Calculated results with some random noise added

## m-HfO2, Zr substituting for Hf next to substitutional S on the O site
approximate HSE06 results
energy of the +2/0 transition above the valence band top: 2.22 eV